Estimates from a network trained on simulations for real and hypothetical materials (not first-principles results)

With ML-r2SCAN+rVV10, we obtain for amorphous 43.4GeO$_{2}$–36.1SiO$_{2}$–10.8B$_{2}$O$_{3}$–9.6La$_{2}$O$_{3}$ (mol%) (remark: a learned potential made the glass) a formation energy of -2.55 eV atom⁻¹.
Calculations on the interface between LaY and a-Al$_{2}$O$_{3}$ with ML-r2SCAN (remark: a learned potential made the glass) yield a W$_{sep}$ (unrelaxed) of 3.52 J/m².